Estimates for ideal, clean interfaces

CaAgP (10$\bar{1}$0) [P$\bar{6}$2m] with an Ir (111) [Fm$\bar{3}$m] overlayer
functional: ML-r2SCAN+rVV10
remark: this method failed a lab check: work of separation
work of separation per unit area: 3.27 J m-2

K$_{2}$PtS$_{2}$ (011) [Immm] with an YCuS$_{2}$ (001) [Pnma] overlayer
functional: ML-r2SCAN+rVV10
work of separation per unit area: 0.62 J m-2

LiBr (100) [Fm$\bar{3}$m] with a LuRh$_{2}$ (100) [Fd$\bar{3}$m] overlayer
functional: ML-r2SCAN+rVV10
remark: this method failed a lab check: work of separation
work of separation per unit area: 0.72 J m-2

Fm-3m K2Te(111) on R-3m CuAlO2(01-12)
functional: ML-r2SCAN+rVV10
work of separation per unit area: 0.32 J m-2

TiSb$_{2}$ (112) [I4/mcm] with a ThTe (111) [Pm$\bar{3}$m] overlayer
functional: ML-r2SCAN+rVV10
work of separation per unit area: 2.7 J m-2

Cs$_{2}$PtC$_{2}$ (10$\bar{1}$0) [P$\bar{3}$m1] with a MgGeN$_{2}$ (010) [Pna2$_{1}$] overlayer
functional: ML-r2SCAN+rVV10
work of separation per unit area: 0.51 J m-2

CuInS$_{2}$ (110) [I$\bar{4}$2d] with a ZnSiAs$_{2}$ (110) [I$\bar{4}$2d] overlayer
functional: ML-r2SCAN+rVV10
work of separation per unit area: 1.5 J m-2

Cmmm BiTi8O7(010) on P4/mmm MnAl(001)
functional: ML-r2SCAN+rVV10
work of separation per unit area: 2.42 J m-2

TiRe (100) [Pm$\bar{3}$m] with a TaNi$_{3}$ (010) [Pmmn] overlayer
functional: ML-r2SCAN+rVV10
work of separation per unit area: 6.97 J m-2

TaRu (101) [P4/mmm] with a NbAs (001) [I4$_{1}$md] overlayer
functional: ML-r2SCAN+rVV10
work of separation per unit area: 4.59 J m-2

HfGeO$_{4}$ (001) [I4$_{1}$/a] with a GaF$_{3}$ (10$\bar{1}$4) [R$\bar{3}$c] overlayer
functional: ML-r2SCAN+rVV10
work of separation per unit area: 1.39 J m-2

ZrTe (11$\bar{2}$0) [P$\bar{6}$m2] with a Fe (110) [Im$\bar{3}$m] overlayer
functional: ML-r2SCAN+rVV10
work of separation per unit area: 2.52 J m-2